Output of a DFT surrogate for possibly hypothetical materials:

crystal & symmetry & functional & ratio of bulk modulus to shear modulus \\
\hline
triclinic RuTi₂S₄ & P1 & ML-r2SCAN+rVV10 & 1.63 \\
Ca2CoSi2 & C2/m & ML-r2SCAN & 1.33 \\
cubic Ta₆AuSn & Pm3̄ & ML-r2SCAN & 3.40 \\
cubic PtCuZnAl & F4̄3m & ML-r2SCAN & 4.35 \\
rhombohedral Pt₃Se₂ & R32 & ML-r2SCAN & 3.13 \\
cubic ZrIrCuTi & F4̄3m & ML-r2SCAN & 5.05 \\
monoclinic C₆H₈ZnN₁₀S₂ & P2₁/c & ML-r2SCAN+rVV10 & 2.12 \\
Sc5Au4In & P4/mmm & ML-r2SCAN & 2.65 \\